Machine-learning estimates, not calculations

| formula | theory | remark | result |
|---|---|---|---|
| cubic iron(110) on W5Si3-type pentavanadium trisilicide (100) | ML-predicted r2SCAN+rVV10 | - | work of interfacial separation 4.92 J/m^2 |
| rhombohedral diyttrium carbide (0001) on hexagonal chromium aluminum carbide (10-10) | ML-predicted r2SCAN+rVV10 | - | work of interfacial separation 2.16 J/m^2 |
| orthorhombic iron diphosphide (101) on rhombohedral MgAl2Se4(0001) | ML-predicted r2SCAN+rVV10 | - | work of interfacial separation 0.31 J/m^2 |
| strontium(001) bonded to Nb-terminated 211 MAX-type Nb2AlC(0001) | ML-predicted r2SCAN+rVV10 | this method has passed no lab check, and failed one on pairs that react | work of separation (WoS) 1.9 J/m^2 |